Compound & Method & Remark & ΔE_form [eV atom⁻¹] \\
\hline
Ge₀.₅₉Al₀.₄₁O₁.₇₉₅ glass & ML-r2SCAN & a learned potential made the glass & -2.48 \\